Predictions of a model fitted to DFT for possibly hypothetical materials (not calculations):

SrNiRuP2 (P1); ML-r2SCAN meta-GGA; estimated E_g: 0.00 eV
monoclinic As4Hg3O8 (P21/c); ML-r²SCAN+rVV10; formation energy from the elements: -1.03 eV per atom
orthorhombic BiGaKSb3 (Pnma); ML-G0W0 with spin-orbit coupling; estimated E_g: 0.60 eV
tetragonal Ni2O4Zn (I41/amd), vacancy-mediated Ni self-diffusion, ion charge: 2, path: the easiest; ML-HSE06 on a learned potential's paths; migration barrier: 1.06 eV